Estimates for ideal, clean interfaces

Q: What does ML-predicted r²SCAN+rVV10 give for the TiB2(10-12) (P6/mmm)/Ti5Si4(101) (P41212) interface?
A: The interfacial work of separation is 4.02 J m-2.

Task: estimate the ML-predicted r²SCAN+rVV10 result for Pm-3m LaPb3(111) on P63/mmc InGaO3(0001) (remark: this method failed a lab check: work of separation).
Answer: interfacial work of separation 1.09 J m-2

Q: What does ML-predicted r²SCAN+rVV10 give for the SnTe(100) (Fm-3m)/SiO2(110) (I-42d) interface?
A: The interfacial work of separation is 0.78 J m-2.

Q: What does ML-predicted r²SCAN+rVV10 give for the MoO2(010) (P21/c)/FePt(101) (P4/mmm) interface?
A: The interfacial work of separation is 1.41 J m-2.

Q: What does ML-predicted r²SCAN+rVV10 give for the Cu3VS4(100) (P-43m)/NaCl(100) (Fm-3m) interface?
A: The interfacial work of separation is 0.56 J m-2.

Task: estimate the ML-predicted r²SCAN+rVV10 result for Cmc21 Si2N2O(100) on R-3c Al2O3(0001).
Answer: interfacial work of separation 1.2 J m-2

Q: What does ML-predicted r²SCAN+rVV10 give for the Nb(110) (Im-3m)/NaYS2(10-11) (R-3m) interface (remark: this method failed a lab check: work of separation)?
A: The interfacial work of separation is 1.47 J m-2.

Task: estimate the ML-predicted r²SCAN+rVV10 result for the Ir(111) (Fm-3m)/SrZnF4(112) (I41/a) interface (remark: this method failed a lab check: work of separation).
Answer: interfacial work of separation 0.8 J m-2